ML estimates for known or invented materials (not calculations)

[ML-r²SCAN+rVV10] S₅H₁₀F₂O₂ [#15]: bulk modulus B = 14.3 GPa
[ML-r2SCAN] amorphous HfSiO₄ with an IrV metal gate, with 7 O/nm² at the interface (remark: a learned potential made the glass; this method failed a lab check): WF_eff = 5.38 eV